# Properties predicted by machine learning for materials that may not exist (not simulated directly)

Calculations on the (1 0 0) surface of β-NaFeO2-type CdGeN₂ with ML-r²SCAN yield a surface energy of 1.57 J/m2.